Q: What does ML-DFT-r2SCAN give for LaMg2Fe2Ru4C11 [P-42m, #111]?
A: The bulk resistivity at room temperature is 93 μΩ·cm.

Q: What does ML-DFT-r2SCAN give for V3Ge2 [P4/mbm, #127]?
A: The bulk resistivity at room temperature is 103 μΩ·cm.

Task: estimate the ML-DFT-r2SCAN result for La3V16C3N17 [R-3m, #166].
Answer: bulk resistivity at room temperature 106 μΩ·cm

Q: What does ML-DFT-r2SCAN give for SnYPt2 [P4/mmm, #123]?
A: The bulk resistivity at room temperature is 27.7 μΩ·cm.

Task: estimate the ML-DFT-r2SCAN result for Hf7Ta16Mo21Ru3N [I4mm, #107].
Answer: bulk resistivity at room temperature 12.0 μΩ·cm

Task: estimate the ML-DFT-r2SCAN result for LuNi4Cd [F-43m, #216].
Answer: bulk resistivity at room temperature 11.4 μΩ·cm

Task: estimate the ML-DFT-r2SCAN result for Ti9Ru3C4N2 [P63/mmc, #194].
Answer: bulk resistivity at room temperature 74 μΩ·cm

Q: What does ML-DFT-r2SCAN give for Tb5Rh4Ge10 [C222, #21]?
A: The bulk resistivity at room temperature is 76 μΩ·cm.

Q: What does ML-DFT-r2SCAN give for TiV8Ga3Ir10 [Pmmm, #47]?
A: The bulk resistivity at room temperature is 42.0 μΩ·cm.

Q: What does ML-DFT-r2SCAN give for ScIr3Rh [Pm-3m, #221]?
A: The bulk resistivity at room temperature is 17.5 μΩ·cm.

Task: estimate the ML-DFT-r2SCAN result for Ti4C3 [R-3m, #166].
Answer: bulk resistivity at room temperature 27.4 μΩ·cm

Task: estimate the ML-DFT-r2SCAN result for Hf4InSbC2 [Pmm2, #25].
Answer: bulk resistivity at room temperature 22.6 μΩ·cm

Q: What does ML-PBEsol + SOC give for plutonium disulfide (PuS2) [P4/nmm, #129]?
A: The bulk resistivity at room temperature is 38.3 μΩ·cm.

Task: estimate the ML-PBEsol + SOC result for YbCuW2O8 [P2/c, #13].
Answer: bulk resistivity at room temperature 106 μΩ·cm

Q: What does ML-DFT-r2SCAN give for MnRhCuGa [F-43m, #216]?
A: The bulk resistivity at room temperature is 14.3 μΩ·cm.

Task: estimate the ML-DFT-r2SCAN result for Ca8Rh2In [Amm2, #38].
Answer: bulk resistivity at room temperature 50 μΩ·cm

Task: estimate the ML-DFT-PBEsol result for EuPtGa2 [Cmcm].
Answer: bulk resistivity at room temperature 24.9 μΩ·cm

Task: estimate the ML-PBEsol + SOC result for Ho3SnC [Pm-3m, #221].
Answer: bulk resistivity at room temperature 31.2 μΩ·cm

Task: estimate the ML-DFT-r2SCAN result for Hf7ScBi4C4 [I-4m2, #119].
Answer: bulk resistivity at room temperature 28.1 μΩ·cm

Task: estimate the ML-DFT-PBEsol result for ScFeSi [Pnma, #62].
Answer: bulk resistivity at room temperature 109 μΩ·cm

Task: estimate the ML-DFT-r2SCAN result for Sc6RhCu4 [I4/mmm, #139].
Answer: bulk resistivity at room temperature 29.4 μΩ·cm

Task: estimate the ML-DFT-r2SCAN result for VTi2O [Cmmm, #65].
Answer: bulk resistivity at room temperature 25.6 μΩ·cm

Task: estimate the ML-DFT-r2SCAN result for NbO-type tungsten mononitride.
Answer: bulk resistivity at room temperature 18.9 μΩ·cm

Q: What does ML-DFT-r2SCAN give for Al2CoSi4Ni3Ir [C2/m, #12]?
A: The bulk resistivity at room temperature is 15.3 μΩ·cm.